Estimates, from a fitted model

For each compound: ML-estimated E_g [eV]; ML-estimated thermal conductivity [W/(m K)]; ML-estimated polycrystalline bulk modulus [gigapascals]; ML-estimated formation enthalpy [eV/atom]; ML-estimated T_m [kelvin]
RbS₃PCd 2.96, 0.80, 23, -0.8, 939
Pd₃P₂O₈ 2.44, 6.8, 42, -1.6, 1116
MnO₉Si₂Sn₄ 2.77, 2.04, 49, -2.1, 1153
Zn₀.₁₅Mg₂.₈₅Sb₂ 0.85, 1.50, 40, -0.48, 1194
LiYbC₂N₄ 3.24, 6.8, 72, -0.76, 1365
ZrY₂S₅ 1.70, 1.78, 90, -2.2, 1799
RbSb₅S₈ 1.68, 0.90, 24, -0.44, 820
BaPtO₃ (barium platinate) 1.90, 4.04, 90, -1.8, 1713